Estimated by a model fitted to DFT

Formula; Symmetry; Case; Theory; Remark; Result
zinc blende ZnTe; -; diffusion of the Be_Zn-V_Zn complex, -2 charge state; estimated r²SCAN; -; migration barrier 1.49 eV
β-Si3N4; P63/m; Al on Si's site next to La on Si's site; estimated HSE06; -; binding energy of the complex for (Al_Si–La_Si)^• formed from Al_Si^× + La_Si^• (positive = bound) 0.62 eV
alpha-Al2O3; R-3c, No. 167; C-S pair (C_i–S_O); ML-HSE06; shallow levels aren't counted; (0/−1) defect level below the bottom of the conduction band 2.74 eV
4H-SiC; -; interstitial Re diffusion, +2 charge state; surrogate r²SCAN; -; migration barrier 2.81 eV
c-BAs; -; O-As pair (O_i–As_B); ML-estimated HSE06; -; binding energy of the complex for (As_B–O_i)^• formed from As_B^• + O_i^× (positive = bound) 0.15 eV
quartz (SiO2); P3221, No. 154; S-Hf pair (S_O–Hf_Si); ML-HSE06; shallow levels aren't counted; (+1/0) defect level above the top of the valence band 2.15 eV
zinc-blende GaAs; F-43m; Fe on Ga's site next to Si on Ga's site; estimated HSE06; -; binding energy of the complex for neutral pair from neutral constituents (positive = bound) 1.2 eV
monoclinic ZrO2; P21/c; Ga on Zr's site next to interstitial Co; surrogate HSE06; -; binding energy of the complex for (Ga_Zr–Co_i)^× formed from Ga_Zr′ + Co_i^• (positive = bound) 0.8 eV
hexagonal La2O3; -; interstitial Cl diffusion, +1 charge state; surrogate HSE06; -; migration barrier 1.31 eV
rutile TiO2; -; Cu-S pair (Cu_i–S_O); estimated HSE06; -; binding energy of the complex for (S_O–Cu_i)^• formed from S_O^× + Cu_i^• (positive = bound) 0.32 eV
InGaZnO4; P2/m, No. 10; vacancy-Si pair (V_O–Si_In), long-range-ordered alloy; estimated HSE06; -; binding energy of the complex for EF at the CBM (positive = bound) -0.22 eV
BN; F-43m; Y on B's site next to interstitial Mn; surrogate HSE06; -; binding energy of the complex for (Y_B–Mn_i)^••• formed from Y_B^× + Mn_i^••• (positive = bound) 0.88 eV
zinc blende ZnS; -; C-Cl pair (C_i–Cl_S); estimated HSE06; shallow levels aren't counted; (0/−1) defect level above the top of the valence band 2.06 eV
rutile SnO2; P42/mnm, No. 136; F-Ge pair (F_i–Ge_Sn); estimated HSE06; shallow levels aren't counted; (0/−1) defect level above the top of the valence band 1.24 eV
wurtzite GaN; -; Ca-Ba pair (Ca_Ga–Ba_Ga); estimated HSE06; -; binding energy of the complex for (Ba_Ga–Ca_Ga)′ formed from Ba_Ga^× + Ca_Ga′ (positive = bound) 0.31 eV
monoclinic HfO2; P21/c; Nb on Hf's site next to interstitial Be; ML-predicted HSE06; -; binding energy of the complex for EF at midgap (positive = bound) -0.3 eV
cubic diamond (C); -; Cu-Sb pair (Cu_i–Sb_C); estimated HSE06; -; binding energy of the complex for (Sb_C–Cu_i)^× formed from Sb_C^• + Cu_i′ (positive = bound) 1.81 eV
garnet Y3Al5O12; -; diffusion of the As_O-V_O complex, +1 charge state; ML-estimated r²SCAN; -; migration barrier 2.21 eV
CuAu-I ordered InGaAs2; -; Mo-Mn pair (Mo_In–Mn_In), long-range-ordered alloy; ML-HSE06; -; binding energy of the complex for EF at the VBM (positive = bound) 0.08 eV
w-AlN; -; P-As pair (P_Al–As_N); ML-HSE06; -; binding energy of the complex for neutral pair from neutral constituents (positive = bound) 1.3 eV
zinc blende SiGe; F-43m, No. 216; F-Al pair (F_i–Al_Ge), long-range-ordered alloy; ML-estimated HSE06; shallow levels aren't counted; (0/−2) defect level above the top of the valence band 0.92 eV
beta-Ga2O3; C2/m, No. 12; H-W pair (H_i–W_Ga); ML-predicted HSE06; -; binding energy of the complex for (W_Ga–H_i)^•• formed from W_Ga^• + H_i^• (positive = bound) -0.31 eV
HfZrO4; Pc, No. 7; Si-La pair (Si_Zr–La_Zr), long-range-ordered alloy; ML-HSE06; -; binding energy of the complex for (La_Zr–Si_Zr)′′′ formed from La_Zr′ + Si_Zr′′ (positive = bound) 0.04 eV
romarchite (SnO); -; K-Cd pair (K_Sn–Cd_Sn); estimated HSE06; -; binding energy of the complex for (Cd_Sn–K_Sn)′ formed from Cd_Sn^× + K_Sn′ (positive = bound) 0.12 eV
zinc blende GaP; -; interstitial Co diffusion, +1 charge state; ML-predicted r²SCAN; -; migration barrier 0.7 eV
2H-MoS2; P63/mmc; Na on Mo's site next to interstitial Be; estimated HSE06; -; binding energy of the complex for EF at the VBM (positive = bound) 1.79 eV
CaF2; Fm-3m; Cu on Ca's site next to Te on F's site; estimated HSE06; shallow levels aren't counted; (+4/+3) defect level above the top of the valence band 1.67 eV
zinc blende ZnSe; -; interstitial Br diffusion, -1 charge state; surrogate HSE06; -; migration barrier 0.86 eV
bixbyite In2O3; Ia-3; Ba on In's site next to Nb on In's site; surrogate HSE06; -; binding energy of the complex for neutral pair from neutral constituents (positive = bound) 2.84 eV
diamond-cubic Si; -; diffusion of the As_Si-V_Si complex, -2 charge state; surrogate r²SCAN; -; migration barrier 1.16 eV
sinoite (Si2N2O); -; Cl-Y pair (Cl_i–Y_Si); surrogate HSE06; shallow levels aren't counted; (+1/0) defect level below the bottom of the conduction band 5.93 eV
Cu2O; Pn-3m, No. 224; vacancy-S pair (V_O–S_O); ML-predicted HSE06; -; binding energy of the complex for (S_O–V_O)^• formed from S_O^• + V_O^× (positive = bound) 0.19 eV